{"compound": "Dy2Fe12P7", "space_group": "P-6", "system": "(10-11) surface", "method": "an ML model of the study of adsorption in HSE06+D4 (starting from r²SCAN's structures)", "F adsorption energy (HSE06+D4) [eV]": -2.09}
{"compound": "trigonal titanium nickel aluminum carbide TiNiAlC", "space_group": "P-3m1", "system": "(0001) slab", "method": "an ML model of the study of adsorption in HSE06+D4 (starting from r²SCAN's structures)", "ΔE_ads(OH) at the HSE06-D4 level [eV]": -1.31}
{"compound": "tetragonal intermetallic Cr2Ti3", "space_group": "I4/mmm", "system": "(1 0 1) slab", "method": "an ML model of the study of adsorption in HSE06 (starting from r²SCAN's structures)", "Ead of H using HSE06 [eV]": -1.10}
{"compound": "trigonal intermetallic Sr2AlNiSn", "space_group": "P321", "system": "(11-21) slab", "method": "an ML model of the study of adsorption in HSE06 (starting from r²SCAN's structures)", "Ead of S using HSE06 [eV]": -2.62}
{"compound": "monoclinic zinc tantalum vanadium oxide ZnTaVO6", "space_group": "Cm", "system": "(0 1 0) slab", "method": "ML-r2SCAN meta-GGA", "meta-GGA (r2SCAN) adsorption energy for *O [eV]": 2.53}
{"compound": "monoclinic Mn6Fe2SbN9", "space_group": "C2/m", "system": "(1 0 1) slab", "method": "ML-RPBE", "RPBE adsorption energy of H [eV]": -0.43}
{"compound": "cubic intermetallic MnCoPdGa", "space_group": "F-43m", "system": "(3 2 0) slab", "method": "ML-RPBE", "RPBE adsorption energy of H [eV]": -0.44}
{"compound": "SSb", "space_group": "P63/mmc", "system": "(10-10) surface", "method": "ML-RPBE", "RPBE adsorption energy of C [eV]": 4.40}
{"compound": "Co4TePt4O8", "space_group": "P42/mnm", "system": "(110) surface", "method": "ML-r2SCAN meta-GGA", "meta-GGA (r2SCAN) adsorption energy for *H [eV]": -0.85}
{"compound": "monoclinic magnesium protactinium chromium carbide Mg4Pa3Cr8C12", "space_group": "C2/m", "system": "(3 1 -1) slab", "method": "ML-RPBE", "RPBE adsorption energy of H [eV]": -0.73}
{"compound": "tetragonal intermetallic Ti2NbMo2", "space_group": "I4/mmm", "system": "(0 0 1) slab", "method": "ML-r2SCAN meta-GGA", "meta-GGA (r2SCAN) adsorption energy for *H [eV]": -0.83}
{"compound": "tetragonal Hf2SnAsSe3S2", "space_group": "P4/mmm", "system": "(0 0 1) slab", "method": "an ML model of the study of adsorption in HSE06+D4 (starting from r²SCAN's structures)", "H adsorption energy (HSE06+D4) [eV]": 0.23}